Estimated by a model fitted to DFT

## cubic PdCu3(100) on hexagonal Nb3Te4(10-10)
ML-estimated r2SCAN+rVV10 results
work of separation W_sep: 1.79 J/m2

## half-Heusler NdPdBi(110) on calcium ferrite-type SrIn2O4(001)
ML-estimated r2SCAN+rVV10 results
work of separation W_sep: 1.62 J/m2

## P63/mmc Ta3AlC2(0001) on Pn-3m Cu2O(111)
ML-estimated r2SCAN+rVV10 results
remark: this method failed a lab check: work of separation
work of separation W_sep: 3.73 J/m2

## bcc Cs(111) on hexagonal C(0001)
ML-estimated r2SCAN+rVV10 results
work of separation W_sep: 0.33 J/m2

## hexagonal NbN(10-10) on high-temperature BaGeO3(001)
ML-estimated r2SCAN+rVV10 results
remark: this method failed a lab check: work of separation
work of separation W_sep: 0.94 J/m2

## Fm-3m Ag(111) on P63/mmc NiSb(10-10)
ML-estimated r2SCAN+rVV10 results
work of separation W_sep: 1.42 J/m2

## face-centered cubic Rh(100) on defect chalcopyrite ZnIn2Te4(001)
ML-estimated r2SCAN+rVV10 results
remark: this method failed a lab check: work of separation
work of separation W_sep: 2.67 J/m2

## hexagonal Co(10-10) on AlB2-type ThNi2(0001)
ML-estimated r2SCAN+rVV10 results
work of separation W_sep: 3.97 J/m2

## P6/mmm LaCu2(0001) on I-4 Ni3P(110)
ML-estimated r2SCAN+rVV10 results
work of separation W_sep: 2.65 J/m2

## hexagonal Pt2B(0001) on orthorhombic CuSbS2(001)
ML-estimated r2SCAN+rVV10 results
remark: this method failed a lab check: work of separation
work of separation W_sep: 1.71 J/m2

## Pm-3m YbIn(111) on P-3m1 Mg3Sb2(10-11)
ML-estimated r2SCAN+rVV10 results
remark: this method failed a lab check: work of separation
work of separation W_sep: 1.09 J/m2

## tetragonal Ba2CaWO6(001) on SiC(100) (F-43m)
ML-estimated r2SCAN+rVV10 results
work of separation W_sep: 3.33 J/m2

## orthorhombic BeSiN2(010) on orthorhombic Si2N2O(110)
ML-estimated r2SCAN+rVV10 results
work of separation W_sep: 3.75 J/m2

## orthorhombic YAlO3(001) on orthorhombic Si2N2O(100)
ML-estimated r2SCAN+rVV10 results
work of separation W_sep: 3.63 J/m2

## monoclinic PbTi3O7(001) on rhombohedral RbNdO2(0001)
ML-estimated r2SCAN+rVV10 results
work of separation W_sep: 1 J/m2

## AlB2-type ThNi2(10-11) on MgCu2-type YPt2(110)
ML-estimated r2SCAN+rVV10 results
work of separation W_sep: 3.44 J/m2

## K(110) on S-ended Ti2SC(0001) (211 MAX structure)
ML-estimated r2SCAN+rVV10 results
remark: this method has passed no lab check, and failed one on pairs that react
work of separation W_sep: 1.47 J/m2

## C2/c Ta2O5(100) on P63/mmc CuAlO2(11-20)
ML-estimated r2SCAN+rVV10 results
work of separation W_sep: 1.51 J/m2

## bct In(110) on orthorhombic SrHfO3(010)
ML-estimated r2SCAN+rVV10 results
remark: this method failed a lab check: work of separation
work of separation W_sep: 0.7 J/m2

## hexagonal YGa2(0001) on rhombohedral AlF3(0001)
ML-estimated r2SCAN+rVV10 results
remark: this method failed a lab check: work of separation
work of separation W_sep: 1.64 J/m2

## hexagonal Hf5Al3N(10-10) on cubic CdTe(110)
ML-estimated r2SCAN+rVV10 results
remark: this method failed a lab check: work of separation
work of separation W_sep: 1.46 J/m2

## hexagonal Nb2GaC(0001) on orthorhombic Ag2SiO3(001)
ML-estimated r2SCAN+rVV10 results
remark: this method failed a lab check: work of separation
work of separation W_sep: 3.46 J/m2

## Sr(001) on VB(101) (CrB structure)
ML-estimated r2SCAN+rVV10 results
remark: this method has passed no lab check, and failed one on pairs that react
work of separation W_sep: 1.95 J/m2

## Cu3Au-type NbIr3(110) on monoclinic Ta6S(100)
ML-estimated r2SCAN+rVV10 results
work of separation W_sep: 5.35 J/m2